Estimates, from a fitted model

ML-estimated Debye temperature [kelvin]:
HoGe₂Ir₁.₈₄Mo₀.₁₆, 260
Y3C11B4, 520
Ce2Zr2O7, 490
Fe₀.₉₁Ge₀.₀₉, 410
Sr₁.₂La₁.₈Pd₄Si₄, 290
NaNiPO₄, 560
SrAlAu, 210
TlFe₂Se₄, 170